| compound | space group | functional | result |
|---|---|---|---|
| MgZrTe$_{3}$ | I4$_{1}$/amd | ML-r²SCAN | B$_{0}$ 39.3 GPa |
| YSc2O4Br | P4/mmm | ML-r²SCAN | high-frequency dielectric constant ε$_{∞}$ (r2SCAN) 4.11 |